Properties predicted by machine learning for real and hypothetical materials (not simulated directly).

1. C11H10Br2O2 (P-1), (001) surface: ML-DFT (r2SCAN) surface energy σ 0.0 J m⁻²